Estimates, from a fitted model

Each compound, then its ML-estimated band gap [electron volts]
Na2MgSn3Se8 | 1.84
Ba7Se15Si5 | 3.08
Al0.9Ga0.1As0.4Sb0.6 | 1.53
LiCuPd0.02In2Se3.98 | 1.44
SrDy2PdO5 | 2.48
NaO2Sm | 5.39
CuGaMg2Te4 | 1.84
Re3S6.97Te0.03Cl7 | 1.44
Bi3S5Tl | 0.91
P63/mmc O0.6S1.4 | 2.85
BaO8SV2 | 1.94
AgOSbSn | 0.66
PbZr0.32Ti0.68O3 | 3.75
GeMn4Se6 | 1.92
Ba4Bi3BrS8 | 1.48
Cs1.5K0.5NaLaCl6 | 6.59
Ca2Cs3I7 | 5.10
SrHf(PS4)2 | 2.61
PSYbZn | 1.71
InAg1.65Cu0.1Sb5.75Se11 | 0.90
Al6Co3Nb3O26P2 | 2.99
KS5TaTi (Pna2_1, no. 33) | 1.15
BrOTe (Pmmn, no. 59) | 2.61
Ca0.96Eu0.04Zn2Sb2 | 0.27
Ag2S3Si | 2.77
HLaO8Se2 | 5.18
Al2Ba3Se6 | 3.00
Fe0.6Ni0.4H2SO5 | 3.57
nickel rhodite (Fd-3m, no. 227) | 1.80
DyI6K2Li | 3.72
AsCS | 2.56
Dy2MgSe4 | 2.47